Estimates from a network trained on simulations for materials that may not exist (not simulated directly).

ML-r²SCAN+rVV10 gives triclinic Cl5CsTh2 [#1] a cohesive energy of 4.79 eV/atom.

ML-r²SCAN+rVV10 gives triclinic Sm4Te [#2] a cohesive energy of 4.60 eV/atom.

ML-r2SCAN gives Mn2Al3Au [Amm2] a cohesive energy of 3.69 eV/atom.

ML-r2SCAN predicts that hexagonal AsMg19N9S2Sn [#194] has a cohesive energy of 3.63 eV/atom.

ML-r2SCAN gives Cu2AuF6 [C2/c] a cohesive energy of 3.27 eV/atom.

ML-r²SCAN+rVV10 predicts that Mg5Te2S3 [C2] has a cohesive energy of 3.69 eV/atom.

ML-r²SCAN+rVV10 predicts that triclinic BaH15N6O13V3 [#2] has a cohesive energy of 4.43 eV/atom.

ML-r²SCAN+rVV10 predicts that monoclinic Li3Na3Rb6S2Se8Zn4 [#9] has a cohesive energy of 3.09 eV/atom.

ML-r2SCAN predicts that trigonal Rb2S7Sc4 [#162] has a cohesive energy of 5.04 eV/atom.

ML-r2SCAN predicts that Ca2Sc4O11 [R-3c] has a cohesive energy of 5.93 eV/atom.

ML-r2SCAN predicts that hexagonal La2P4Pt3Zn [#191] has a cohesive energy of 5.05 eV/atom.

ML-r2SCAN gives hexagonal Ca3GaSi2 [#194] a cohesive energy of 3.54 eV/atom.